{"compound": "Zr₄SnSe₂S₈", "space_group": "#31", "method": "ML-r²SCAN+rVV10", "effective mass of a hole (m*_h) [m_0]": 0.82}
{"compound": "HfAs₂O₅", "space_group": "#15", "method": "ML-r2SCAN", "effective mass of a hole (m*_h) [m_0]": 2.03}